# Approximate values from a learned model for known or invented materials (not calculations)

We ran ML-r²SCAN+U on tetragonal O6RhSr2Ti (P-4m2, #115) and found that its predicted electronic band gap is 0.00 eV.